Within ML-r²SCAN, a neutral Ga vacancy defect in ErV4GaRhAu (P2/c, no. 13) (Ga-rich) is found to have a formation energy of 3.03 eV. A neutral S vacancy defect in BaPdS2 (Cmcm, no. 63) (S-rich) was studied in ML-r²SCAN+rVV10, where its formation energy equals 2.21 eV. Within ML-r²SCAN, a neutral Mg vacancy defect in BaMg2RhGa (P4/mmm, no. 123) (Mg-rich) is found to have a formation energy of 1.77 eV. Within ML-r²SCAN, a neutral O vacancy defect in Ba3ZnSb2O9 (P-3m1, no. 164) (O-rich) is found to have a formation energy of 3.07 eV.